{"formula": "Er4Hf3O12", "sg": "P-1", "case": "interstitial Hf, in the growth that favours it most", "xc": "ML-r2SCAN with HSE06 band edges", "remark": "further charges may be stable", "ΔEf(q = +1) with the Fermi energy at the VBM [eV]": 0.4}
{"formula": "ZnS", "sg": "No. 186", "case": "point defect Al(Zn), Δμ at the growth limit of lowest defect ΔHf", "xc": "ML-r2SCAN with HSE06 band edges", "remark": "further charges may be stable", "ΔEf(q = +1) with the Fermi energy at the VBM [eV]": -2.0}
{"formula": "AgCdAlTe3", "sg": "No. 8", "case": "point defect Cd(Ag), Δμ at the growth limit of lowest defect ΔHf", "xc": "ML-r2SCAN+rVV10 with HSE06 band edges", "remark": "further charges may be stable", "ΔEf(q = +1) with the Fermi energy at the VBM [eV]": -0.3}
{"formula": "Rh2ZrS5", "sg": "No. 167", "case": "point defect H(i), Δμ at the growth limit of lowest defect ΔHf", "xc": "ML-r2SCAN+rVV10 with HSE06 band edges", "remark": "further charges may be stable", "ΔEf(q = +1) with the Fermi energy at the VBM [eV]": 0.4}
{"formula": "Sc2RuSn", "sg": "No. 216", "case": "point defect Ge(Sn), Δμ at the growth limit of lowest defect ΔHf", "xc": "ML-r2SCAN with HSE06 band edges", "remark": "further charges may be stable", "ΔEf(q = +1) with the Fermi energy at the VBM [eV]": 0.6}
{"formula": "Mg3CdTe4", "sg": "P-43m", "case": "Al on Mg's site, in the growth that favours it most", "xc": "ML-r2SCAN+rVV10 with HSE06 band edges", "remark": "further charges may be stable", "ΔEf(q = +1) with the Fermi energy at the VBM [eV]": -1.4}
{"formula": "Cr2Bi2O9", "sg": "P21/c", "case": "I on O's site, in the growth that favours it most", "xc": "ML-r2SCAN with HSE06 band edges", "remark": "further charges may be stable", "ΔEf(q = +1) with the Fermi energy at the VBM [eV]": 0.0}
{"formula": "Ge(SeO3)2", "sg": "No. 14", "case": "point defect Sb(Ge), Δμ at the growth limit of lowest defect ΔHf", "xc": "ML-r2SCAN with HSE06 band edges", "remark": "further charges may be stable", "ΔEf(q = +1) with the Fermi energy at the VBM [eV]": -2.7}
{"formula": "MgCdSi2P4", "sg": "No. 82", "case": "point defect H(i), Δμ at the growth limit of lowest defect ΔHf", "xc": "ML-r2SCAN+rVV10 with HSE06 band edges", "remark": "further charges may be stable", "ΔEf(q = +1) with the Fermi energy at the VBM [eV]": 0.3}
{"formula": "Sr2Si", "sg": "No. 62", "case": "point defect La(Sr), Δμ at the growth limit of lowest defect ΔHf", "xc": "ML-r2SCAN with HSE06 band edges", "remark": "further charges may be stable", "ΔEf(q = +1) with the Fermi energy at the VBM [eV]": -0.5}
{"formula": "MgSc2Se4", "sg": "No. 227", "case": "point defect Br(Se), Δμ at the growth limit of lowest defect ΔHf", "xc": "ML-r2SCAN with HSE06 band edges", "remark": "further charges may be stable", "ΔEf(q = +1) with the Fermi energy at the VBM [eV]": -1.3}
{"formula": "Mg6SeS5", "sg": "No. 12", "case": "point defect H(i), Δμ at the growth limit of lowest defect ΔHf", "xc": "ML-r2SCAN with HSE06 band edges", "remark": "further charges may be stable", "ΔEf(q = +1) with the Fermi energy at the VBM [eV]": 0.3}
{"formula": "Mg2Si", "sg": "No. 225", "case": "point defect Ti(Mg), Δμ at the growth limit of lowest defect ΔHf", "xc": "ML-r2SCAN with HSE06 band edges", "remark": "further charges may be stable", "ΔEf(q = +1) with the Fermi energy at the VBM [eV]": 0.8}
{"formula": "Cu2MgSiTe4", "sg": "I-42m", "case": "F on Te's site, in the growth that favours it most", "xc": "ML-r2SCAN+rVV10 with HSE06 band edges", "remark": "further charges may be stable", "ΔEf(q = +1) with the Fermi energy at the VBM [eV]": 2.0}
{"formula": "Y2Ge2O7", "sg": "P21/c", "case": "interstitial O, in the growth that favours it most", "xc": "ML-r2SCAN with HSE06 band edges", "remark": "further charges may be stable", "ΔEf(q = +1) with the Fermi energy at the VBM [eV]": 1.3}
{"formula": "In4SiO4", "sg": "P63mc", "case": "Si on In's site, in the growth that favours it most", "xc": "ML-r2SCAN with HSE06 band edges", "remark": "further charges may be stable", "ΔEf(q = +1) with the Fermi energy at the VBM [eV]": 1.8}
{"formula": "Tl3PbI5", "sg": "No. 19", "case": "point defect H(i), Δμ at the growth limit of lowest defect ΔHf", "xc": "ML-r2SCAN+rVV10 with HSE06 band edges", "remark": "further charges may be stable", "ΔEf(q = +1) with the Fermi energy at the VBM [eV]": 0.5}
{"formula": "ZnCoAg4Ge2Te4Se4", "sg": "P-1", "case": "Mn on Zn's site, in the growth that favours it most", "xc": "ML-r2SCAN+rVV10 with HSE06 band edges", "remark": "further charges may be stable", "ΔEf(q = +1) with the Fermi energy at the VBM [eV]": 0.2}
{"formula": "SiAs", "sg": "C2/m", "case": "interstitial H, in the growth that favours it most", "xc": "ML-r2SCAN+rVV10 with HSE06 band edges", "remark": "further charges may be stable", "ΔEf(q = +1) with the Fermi energy at the VBM [eV]": 1.1}
{"formula": "Zn2SeS", "sg": "No. 115", "case": "point defect F(Se), Δμ at the growth limit of lowest defect ΔHf", "xc": "ML-r2SCAN with HSE06 band edges", "remark": "further charges may be stable", "ΔEf(q = +1) with the Fermi energy at the VBM [eV]": -0.4}
{"formula": "Zn2P2O7", "sg": "No. 12", "case": "point defect C(O), Δμ at the growth limit of lowest defect ΔHf", "xc": "ML-r2SCAN with HSE06 band edges", "remark": "further charges may be stable", "ΔEf(q = +1) with the Fermi energy at the VBM [eV]": 2.3}
{"formula": "BiIn3S4", "sg": "Cc", "case": "Sn on Bi's site, in the growth that favours it most", "xc": "ML-r2SCAN+rVV10 with HSE06 band edges", "remark": "further charges may be stable", "ΔEf(q = +1) with the Fermi energy at the VBM [eV]": -0.9}
{"formula": "Ba3Zr2O7", "sg": "No. 139", "case": "point defect Sm(Ba), Δμ at the growth limit of lowest defect ΔHf", "xc": "ML-r2SCAN with HSE06 band edges", "remark": "further charges may be stable", "ΔEf(q = +1) with the Fermi energy at the VBM [eV]": -3.1}
{"formula": "CsErCdTe3", "sg": "No. 63", "case": "point defect Li(Cd), Δμ at the growth limit of lowest defect ΔHf", "xc": "ML-r2SCAN+rVV10 with HSE06 band edges", "remark": "further charges may be stable", "ΔEf(q = +1) with the Fermi energy at the VBM [eV]": 1.0}